| compound | theory | electron barrier [eV] |
|---|---|---|
| rock salt-type LiF(001) with a Hf(0001) overlayer | ML-r2SCAN+rVV10 with HSE06 band edges | 4.86 |